Crystal & Symmetry & Theory & Daylight through a 10 nm film [%] \\
\hline
Cu3Mn3Tc6Ti2V7 & #123 & ML-DFT-r2SCAN & 12.8 \\